In5As3Se3 (Pmm2), at 300 K; ML-r2SCAN+rVV10; lattice thermal conductivity: 3.19 W/(m K)
SrCaSe4 (P4/nbm), at 300 kelvin; ML-r2SCAN+rVV10; lattice thermal conductivity: 2.62 W/(m K)
LiUO2(NdO3) (Cc), at 300 K; ML-r2SCAN; lattice thermal conductivity: 3.39 W/(m K)
Ba2ZrSiO6 (Fm-3m), at 300 K; ML-r2SCAN; lattice thermal conductivity: 8.5 W/(m K)
SrCa6Be2Se9 (C2), at 300 K; ML-r2SCAN; lattice thermal conductivity: 2.39 W/(m K)
CeTaO4 (cerium tantalate) (C2/c), at 300 kelvin; ML-r2SCAN+U; lattice thermal conductivity: 3.41 W/(m K)
Sr2GaGeN (Pm), at 300 kelvin; ML-r2SCAN; lattice thermal conductivity: 3.9 W/(m K)
LiTlHg2S4 (I-42m), at 300 kelvin; ML-r2SCAN+rVV10; lattice thermal conductivity: 0.73 W/(m K)
MgZr2Mn7ZnTe3S10 (P3), at 300 kelvin; ML-r2SCAN+rVV10; lattice thermal conductivity: 1.77 W/(m K)
YIn3Se6 (P21/m), at 300 K; ML-r2SCAN; lattice thermal conductivity: 0.91 W/(m K)
Sr12Al2Te5SO9 (P4/nmm), at 300 kelvin; ML-r2SCAN+rVV10; lattice thermal conductivity: 2.51 W/(m K)
HgAu2F8 (P2_1/c), at 300 kelvin; ML-r2SCAN; lattice thermal conductivity: 0.88 W/(m K)